Neural-network predictions for materials that may not exist (not calculations)

## junction between MgS<sub>1−x</sub>Se<sub>x</sub> (x = 0.4375) and GaAs<sub>1−x</sub>Sb<sub>x</sub> (x = 0.125), strained to InP (001)
ML-HSE06+SOC results
remark: this method failed a lab check
conduction band offset E<sub>c</sub>(second layer) − E<sub>c</sub>(first layer): -0.85 eV

## monoclinic Pd<sub>2</sub>PtBi<sub>4</sub>(0 0 1) surface [C2/m]
ML-GGA-PBEsol results
E<sub>surf</sub>: 0.63 J/m²

## Ca2In on GaSb(001)
ML-r2SCAN meta-GGA results
interfacial energy: -1.16 J/m²

## NiSe2 [P43212]
ML-HSE06 hybrid DFT results
estimated energy gap: 1.07 eV

## cubic SbN [F-43m], antimony interstitial migration, ion charge: 3, path: the easiest
ML-HSE06 on a learned potential's paths results
E<sub>mig</sub>: 0.49 eV

## junction between In<sub>x</sub>Al<sub>1−x</sub>As (x = 0.6875) and In<sub>0.0625</sub>Al<sub>0.9375</sub>As<sub>0.9375</sub>P<sub>0.0625</sub>, strained to GaAs (001)
ML-HSE06+SOC results
remark: this method failed a lab check
conduction band offset E<sub>c</sub>(second layer) − E<sub>c</sub>(first layer): 0.29 eV

## tetragonal BaWO<sub>4</sub>(112)/cubic Ge(100) interface, coincidence cell 3
ML-r2SCAN+rVV10 with HSE06 band edges results
valence band offset E<sub>v</sub>(film) − E<sub>v</sub>(substrate): -4.81 eV

## cubic Rh(100) contact to rhombohedral RbSmS<sub>2</sub>(10-11)
ML-r2SCAN+rVV10 with HSE06 band edges results
remark: this method failed a lab check; 4f levels left out
Schottky barrier height for electrons: 0.97 eV